Machine-learning estimates for known or invented materials (not simulated directly)

Within ML-r2SCAN+rVV10, BaZnC2O6 (R-3, No. 148) is found to have an E_form of -2.02 eV atom⁻¹.
Within ML-r2SCAN meta-GGA, Ga6Sc4Hf2N9 (I4/mmm, No. 139) is found to have an E_form of -1.27 eV atom⁻¹.
MnHoAsO6 (P312, No. 149) was studied in ML-r2SCAN meta-GGA, where its E_form equals -2.40 eV atom⁻¹.
Ag3Fe2Ti3 (Immm, No. 71) was studied in ML-r2SCAN meta-GGA, where its E_form equals -0.02 eV atom⁻¹.
Within ML-DFT (PBEsol), W5CoBe2Ta7 (Cmcm, No. 63) is found to have an E_form of -0.13 eV atom⁻¹.
Within ML-r2SCAN+rVV10, Na3K6Cs3Te2S4 (P3m1, No. 156) is found to have an E_form of -1.26 eV atom⁻¹.
ZrGaO4 (C2/m, No. 12) was studied in ML-r2SCANh, where its E_form equals -2.60 eV atom⁻¹.
Within ML-r2SCAN meta-GGA, EuSi2Ga2 (Fddd) is found to have an E_form of -0.41 eV atom⁻¹.
Within ML-r2SCAN+rVV10, ZnInAsSe (P-4m2) is found to have an E_form of -0.56 eV atom⁻¹.
SbSeF6 (Fm-3m, No. 225) was studied in ML-r2SCAN meta-GGA, where its E_form equals -1.93 eV atom⁻¹.
Within ML-r2SCAN meta-GGA, NbGaTe7Pt (C2/m, No. 12) is found to have an E_form of -0.35 eV atom⁻¹.
AuAgK2S2 (P42/mnm, No. 136) was studied in ML-DFT (PBEsol), where its E_form equals -0.68 eV atom⁻¹.